Compound & Theory & Remark & Ideal work of separation (W_sep) [J m-2] \\
\hline
TiN(001) on Nb2O5(100) (B-type pentoxide structure) & ML-r2SCAN+rVV10 & this method failed a lab check & 1.39 \\
Re(0001) coating on diamond-type C(111) & ML-r2SCAN+rVV10 & this method failed a lab check & 2.63 \\
Ag(111) coating on Zr-terminated ZrB2(0001) & ML-r2SCAN+rVV10 & this method failed a lab check & 3.23 \\
Ce(001) on Mo-ended SrMoO3(001) (cubic perovskite structure) & ML-r2SCAN+rVV10 & this method failed a lab check & 3.09 \\
Mg(0001) coating on SrO(001) & ML-r2SCAN+rVV10 & this method failed a lab check & 0.61 \\
Ba(110) coating on Al-terminated LiAlO2(101) & ML-r2SCAN+rVV10 & this method failed a lab check & 1.72 \\
CuZn(110) on MgTiO3(0001) (ilmenite structure) & ML-r2SCAN+rVV10 & this method failed a lab check & 0.80 \\
Ni(111) coating on ScPO4(100) & ML-r2SCAN+rVV10 & this method failed a lab check & 0.82 \\